Estimated by a model fitted to DFT

According to ML-r2SCAN+rVV10, Fm-3m GeTe(110) on F-43m LiAlSi(110) has a work of separation of 1.1 J/m².
According to ML-r2SCAN+rVV10, the cubic Fe(110)/cubic Si(110) interface (remark: this method failed a lab check: work of separation) has a work of separation of 3.74 J/m².
According to ML-r2SCAN+rVV10, the cubic LaPb$_{3}$(100)/body-centered cubic Na(110) interface has a work of separation of 1.06 J/m².
At the ML-r2SCAN+rVV10 level, the cementite-type Cr$_{3}$C(001)/body-centered cubic Ta(100) interface shows a work of separation of 5.26 J/m².
At the ML-r2SCAN+rVV10 level, C2/m Nb6C5(110) on Pmc21 ScAlN2(100) [wurtzite (11-20)] (remark: this method failed a lab check: work of separation) shows a work of separation of 2.11 J/m².
At the ML-r2SCAN+rVV10 level, Fm-3m InTe(111) on P6322 Ni3N(0001) shows a work of separation of 2.15 J/m².
At the ML-r2SCAN+rVV10 level, I4/mmm NbGa3(112) on C2/c Bi2Ti4O11(100) (remark: this method failed a lab check: work of separation) shows a work of separation of 0.54 J/m².
According to ML-r2SCAN+rVV10, Fm-3m NiSi2(111) on Fm-3m Fe3Si(111) has a work of separation of 5.18 J/m².
According to ML-r2SCAN+rVV10, the hexagonal Be(0001)/cubic YB$_{6}$(111) interface has a work of separation of 2.57 J/m².
At the ML-r2SCAN+rVV10 level, the tetragonal W$_{2}$B(211)/D8m W$_{5}$Si$_{3}$(110) interface shows a work of separation of 5.21 J/m².
According to ML-r2SCAN+rVV10, the TiSi$_{2}$(001) [Fddd]/cubic PbS(111) interface (remark: this method failed a lab check: work of separation) has a work of separation of 0.89 J/m².
According to ML-r2SCAN+rVV10, the rhombohedral Ni$_{3}$S$_{2}$(10$\bar{1}$1)/tetragonal InGaAs$_{2}$(100) [zincblende (110)] interface (remark: this method failed a lab check: work of separation) has a work of separation of 0.88 J/m².
According to ML-r2SCAN+rVV10, Pm-3m TmIn3(100) on P-3m1 Ni2In3(01-11) has a work of separation of 1.84 J/m².
According to ML-r2SCAN+rVV10, Fd-3m ScNi2(100) on P-3m1 CaZn2As2(0001) (remark: this method failed a lab check: work of separation) has a work of separation of 2.4 J/m².
At the ML-r2SCAN+rVV10 level, the Nowotny–Juza LiZnP(110)/tetragonal AlInAs$_{2}$(100) [zincblende (110)] interface shows a work of separation of 1.61 J/m².
At the ML-r2SCAN+rVV10 level, Pm-3n Nb3Au(100) on P63mc AlN(11-20) (remark: this method failed a lab check: work of separation) shows a work of separation of 3.17 J/m².